Output of a DFT surrogate for known or invented materials.

ML-DFT (r2SCAN) run on Er2Co2In (Cmmm) (remark: 4f levels left out) finished: predicted energy gap = 0.00 eV
ML-r2SCAN+U run on WOI3 (P42/mnm) finished: predicted energy gap = 0.59 eV
ML-r2SCAN+rVV10 run on H34C24Br2O3 (P21/c) finished: predicted energy gap = 3.46 eV
ML-DFT (r2SCAN) run on Th2GaAg8GeTe4 (P4mm) finished: predicted energy gap = 0.00 eV
ML-r2SCAN+rVV10 run on Ba2Ti2(O2)F10 (C2/m) finished: predicted energy gap = 3.06 eV
ML-LAK run on Mg4Cd4O3S5 (P-4m2) finished: predicted energy gap = 2.27 eV
ML-DFT (r2SCAN) run on SrAg4In8 (P-6m2) finished: predicted energy gap = 0.00 eV
ML-DFT (r2SCAN) run on LaYGa2O6 (R-3m) finished: predicted energy gap = 3.45 eV